compound, symmetry, theory, remark, result
Hf2GeSiO8, C2/m, ML-HSE06, without LO-TO splitting, highest-frequency Γ mode without LO–TO splitting 911 1/cm
MgCo₄Sn₅, "P4/mmm, #123", ML-r2SCAN, -, modulus of rigidity 39.6 GPa